Surrogate-model predictions

crystal	space group	system	method	result
quartz (SiO2)	No. 154	Mg–O complex (Mg_Si–O_i)	ML-estimated HSE	binding energy of the complex (isolated defects minus complex) for Mg_Si^{-2} + O_i^{0} ⇌ (Mg_Si–O_i)^{-2} 0.6 eV
AlN	-	C–Mn complex (C_Al–Mn_i)	surrogate HSE	binding energy of the complex (isolated defects minus complex) for C_Al^{+1} + Mn_i^{+1} ⇌ (C_Al–Mn_i)^{+2} 1.59 eV
2H-MoS2	No. 194	Cl–W complex (Cl_S–W_Mo)	ML-predicted HSE	binding energy of the complex (isolated defects minus complex) for Cl_S^{0} + W_Mo^{0} ⇌ (Cl_S–W_Mo)^{0} 0.06 eV
GaN	-	Na–W complex (Na_Ga–W_Ga)	ML-HSE	binding energy of the complex (isolated defects minus complex) for Na_Ga^{-1} + W_Ga^{+3} ⇌ (Na_Ga–W_Ga)^{+2} 1.86 eV
monoclinic HfO2	No. 14	Fe–Sc complex (Fe_Hf–Sc_Hf)	surrogate HSE	binding energy of the complex (isolated defects minus complex) for Fermi level in the middle of the gap -0.17 eV
Si	-	As–Ge complex (As_Si–Ge_Si)	estimated HSE	binding energy of the complex (isolated defects minus complex) for Fermi level in the middle of the gap -0.01 eV
sapphire (Al2O3)	-	Ge–Li complex (Ge_Al–Li_Al)	ML-estimated HSE	binding energy of the complex (isolated defects minus complex) for Ge_Al^{+1} + Li_Al^{-2} ⇌ (Ge_Al–Li_Al)^{-1} 1.18 eV
ZnO	-	Ca–Ta complex (Ca_Zn–Ta_Zn)	surrogate HSE	binding energy of the complex (isolated defects minus complex) for Ca_Zn^{0} + Ta_Zn^{+1} ⇌ (Ca_Zn–Ta_Zn)^{+1} 0.1 eV
rhombohedral LaAlO3	No. 167	Br–vacancy complex (Br_O–Vac_La)	estimated HSE	binding energy of the complex (isolated defects minus complex) for Br_O^{+1} + Vac_La^{-3} ⇌ (Br_O–Vac_La)^{-2} 1.44 eV
tetragonal SnO	-	Ga–Mg complex (Ga_Sn–Mg_Sn)	estimated HSE	binding energy of the complex (isolated defects minus complex) for neutral pair from neutral constituents 0.1 eV
monoclinic ZrO2	No. 14	Li–W complex (Li_Zr–W_Zr)	ML-estimated HSE	binding energy of the complex (isolated defects minus complex) for Li_Zr^{0} + W_Zr^{+2} ⇌ (Li_Zr–W_Zr)^{+2} 0.4 eV
4H-SiC	P63mc	vacancy of Si next to interstitial K	ML-HSE	binding energy of the complex (isolated defects minus complex) for Vac_Si^{-4} + K_i^{+1} ⇌ (Vac_Si–K_i)^{-3} 3.92 eV